Neural-network predictions for materials that may not exist.

When trigonal Fe1 P8 W1 in P3̄1c is calculated with ML-DFT (r2SCAN), the estimated band gap is 0.0 eV.
When WRe4AgC3 in P63mc is calculated with ML-DFT (r2SCAN), the estimated band gap is 0.0 eV.
We ran ML-DFT (r2SCAN) on Ba4Ti8V7H4I in P-3m1 and found that its estimated band gap is 0.0 eV.
We ran ML-DFT (r2SCAN) on hexagonal Ba1 Re2 in P6₃/mmc and found that its estimated band gap is 0.0 eV.
We ran ML-DFT (r2SCAN) on hexagonal Pd1 Zn1 Zr1 in P6₃/mmc and found that its estimated band gap is 0.0 eV.
When trigonal Rh1 S1 Zn1 in P3̄m1 is calculated with ML-r²SCAN+D4, the estimated band gap is 0.0 eV.
We ran ML-r²SCAN+rVV10 on Cs3BiSe3 in Pnma and found that its estimated band gap is 2.2 eV.
When orthorhombic Cd1 Co2 O9 Sn3 in Cmmm is calculated with ML-r²SCAN+U, the estimated band gap is 1.1 eV.